crystal & space group & system & method & remark & result \\
\hline
interface between BaTa and a-HfO$_2$ & - & - & ML-DFT-r2SCAN & a learned potential made the glass; this method failed a lab check & Φ$_m$,eff 3.26 eV \\
amorphous Si39La38Ti23 oxide & - & - & an ML model of a learned potential & - & density 4.42 g/cm3 \\
Zn$_9$H$_{16}$Mo$_2$O$_6$ & No. 9 & - & ML-r2SCAN+rVV10 & - & effective mass (holes) 6.8 m0 \\
C$_8$H$_{10}$N$_2$OS & No. 2 & - & ML-HSE06, on the structure from r2SCAN+U & - & ε$_{inf}$ 2.95 \\
ordered Al$_{1.2}$Ga$_{0.8}$Si$_2$O$_7$ (110) surface & No. 6 & - & ML-r2SCAN+rVV10 & - & ionisation energy 7.54 eV \\
Ti$_6$BTe$_2$ & No. 129 & - & ML-DFT-r2SCAN & - & shear modulus 57 GPa \\
Cs$_6$K$_3$Si$_6$Ge$_{14}$Ru$_8$Au$_3$ & No. 2 & - & ML-HSE06 with spin-orbit coupling where it matters, averaged at 300 K, over all directions & - & average hole effective mass (HSE06) 0.65 m0 \\
Na2NO2(PO4) & Pna21 & - & ML-DFT-r2SCAN & - & effective mass (holes) 32 m0 \\
Ti$_{15}$Fe$_6$Al$_7$ & No. 148 & - & ML-DFT-PBEsol & - & estimated bandgap 0.00 eV \\
TiPt9Ga2 & P4/mmm & - & ML-DFT-r2SCAN & - & unscreened plasma frequency 3.36 eV \\
Cu13V12N11 & P-6m2 & (0001) surface & an ML model of the study of adsorption in HSE06+D4 (starting from r2SCAN's structures) & - & adsorption energy of hydrogen from HSE06 with the D4 dispersion correction -0.45 eV \\
Li$_2$ZrF$_6$(10$\bar{1}$0) covered by Ca$_2$AsI(10$\bar{1}$4) & - & - & ML-r2SCAN+rVV10 with HSE06 band edges & - & valence-band offset (film minus the substrate) 6.81 eV \\
ordered KNaBa$_{0.5}$Sr$_{0.5}$O$_2$ & No. 19 & - & ML-DFT-r2SCAN & - & m$_e$* 0.47 m0 \\
LaScO$_3$–LaYO$_3$ heterointerface, (001) orientation, at the in-plane lattice constant of AgTaO$_3$ & - & - & an ML model of a dielectric-dependent hybrid + spin-orbit coupling & this method failed a lab check & conduction-band offset (second layer minus the first layer) 0.63 eV \\
Hg$_x$Cd$_{1-x}$Te (x = 0.6875)–Zn$_{0.125}$Cd$_{0.125}$Mg$_{0.75}$Te heterointerface, (110) orientation, at the in-plane lattice constant of CdTe & - & - & ML-HSE06 + spin-orbit coupling & this method failed a lab check & conduction-band offset (second layer minus the first layer) 1.49 eV \\
SnPO3F & P21/c & (001) surface & ML-DFT-r2SCAN & - & ionisation energy 6.72 eV \\
Ti2TaO3 & P-6 & - & ML-DFT-r2SCAN & - & unscreened plasma frequency 2.80 eV \\
europium(II) bromide (EuBr$_2$) & No. 85 & - & ML-r2SCAN+rVV10 & - & m$_e$* 0.62 m0 \\
Sb & R-3m & dilute Ga solute & ML-r2SCAN+rVV10 & - & heat of solution ΔH$_{sol}$ from the pure element 0.24 eV \\
a-Zn$_{0.9}$Al$_{0.1}$O$_{1.05}$/Ge$_7$Sn interface & - & - & ML-r2SCAN with hybrid band edges & a learned potential made the glass; this method failed a lab check & conduction-edge offset (insulator minus the semiconductor) 0.74 eV \\
Al$_3$Sc(111)/VB(101) interface & - & - & ML-r2SCAN+rVV10 & this method failed a lab check & work of separation 3.39 J/m2 \\
CoGa$_3$(111)/Bi$_2$Se$_3$(0001) interface & - & - & ML-r2SCAN+rVV10 with HSE06 band edges & this method failed a lab check & Schottky barrier Φ$_n$ -0.74 eV \\
Ir$_2$Pt (211) surface & No. 227 & - & ML-DFT-r2SCAN & - & surface energy 2.54 J/m2 \\
SrPb$_2$Hf$_2$S$_7$ & No. 36 & - & ML-DFT-r2SCAN & - & lattice contribution to the thermal conductivity at room temperature (directional average, single isotope per element, r2SCAN + BTE) 0.87 W/m-K \\
Zn$_2$Al$_2$Sn (105) surface & No. 139 & - & ML-DFT-r2SCAN & - & workfunction 4.22 eV \\
Ra$_2$TiO$_4$ & No. 91 & Al-for-Ti substitution (Al$_{\mathrm{Ti}}$) & ML-r2SCAN with HSE06 band edges & further charges may be stable & transition level ε(+/0) measured from the VBM 0.85 eV \\
Pd$_3$FeIn$_2$ & No. 65 & - & ML-DFT-r2SCAN & - & estimated bandgap 0.00 eV \\
Cs$_4$ThMo$_4$O$_{16}$ & No. 15 & Mo-on-Th antisite (Mo$_{\mathrm{Th}}$) & ML-DFT-HSE06 & further charges may be stable & transition level ε(+/0) measured from the VBM 2.91 eV \\
ZrTa3Nb4 & P4/mmm & (110) surface & ML-DFT-r2SCAN & - & workfunction 4.57 eV \\
BaPbAl$_4$O$_8$ (015) surface & No. 44 & from the bulk band edges & ML-DFT-r2SCAN & - & ionisation energy 6.70 eV \\
HgTe$_2$Pt$_3$C$_2$ & No. 6 & - & ML-PBEsol + spin-orbit coupling & - & room-temperature resistivity 31.4 μΩ·cm \\
Mn$_2$CAs & No. 194 & arsenic–manganese anti-site defect pair, charge: 0 & ML-DFT-r2SCAN & - & formation energy of a close antisite pair 4.35 eV \\